Read every value below as a machine-learned estimate of what the stated method would give, not as a calculation or measurement. Some random noise has been added.

Q: What is the ML-r2SCAN work of adhesion (energy per area to part the interface into relaxed surfaces, leaving the impurity where the energy is lower) for Pt(001) deposited over 9.0 O atoms per square nanometre on Sr-ended SrHfO3(101) (orthorhombic perovskite structure) (remark: not checked against measurements)? A: 1.1 J/m².
[ML-HSE06] The neutral-pair binding energy (positive when the pair is more stable than its separate neutral parts) for substitutional Sr on the Ge site paired with Cr at an interstitial site at nearest-neighbour distance in SiGe is about 2.56 eV.
ML-r2SCAN predicts the film-substrate work of separation (including relaxation, with the impurity remaining on the surface where it is more stable) for the Mo(110)-on-baddeleyite-type HfO2(111) interface carrying 4.1e14 Cr atoms per square centimetre (remark: not checked against measurements) to be about 0.9 J/m2.
The ML-HSE06 value of the defect-pair binding energy (all species neutral, positive for attraction) for the nearest-neighbour configuration of Ni substituting for La and one Ag atom in an interstitial position in hexagonal La2O3 is about 2.4 eV.
For an interstitial Ni atom next to a single Cu interstitial in anatase TiO2, ML-HSE06 gives the binding energy (separated minus paired, all defects neutral) as 0.18 eV.
